{"formula": "Sc5V3", "sg": "P63/mcm", "case": "scandium diffusion via vacancies, path: the easiest", "xc": "ML-r2SCAN on a learned potential's paths", "migration energy ΔE_m [eV]": 0.52}
{"formula": "C8H6O4S2W", "sg": "P-1", "xc": "ML-r2SCAN+rVV10", "predicted VBM–CBM gap [eV]": 2.00}
{"formula": "crystalline W3Rh on amorphous ZrO2", "xc": "ML-r2SCAN meta-GGA", "remark": "a learned potential made the glass", "W_sep (unrelaxed) [J m⁻²]": 3.09}
{"formula": "amorphous germanium aluminum oxide (Al/(Ge+Al) = 0.05)", "xc": "ML-r2SCAN meta-GGA", "remark": "a learned potential made the glass", "predicted bandgap with tail states [eV]": 3.78}
{"formula": "Ba0.5Pb0.5TiO3/yttrium indium oxide heterojunction on Ba0.5Sr0.5Hf0.25Sn0.75O3(001)", "xc": "an ML model of a dielectric-dependent hybrid with spin–orbit coupling", "remark": "this method failed a lab check", "conduction band lineup (second layer measured from the first layer) [eV]": 1.45}
{"formula": "ordered Mg0.25Cd0.75S", "sg": "Amm2", "xc": "ML-r2SCAN and r2SCAN+rVV10", "static dielectric constant κ": 8.1}
{"formula": "In3Zr6N4", "sg": "P-6m2", "xc": "ML-r2SCAN+D4", "bulk modulus K [GPa]": 148}
{"formula": "Zr2Ni", "sg": "I4/mcm", "xc": "ML-r2SCAN+rVV10", "elastic shear modulus [GPa]": 19.5}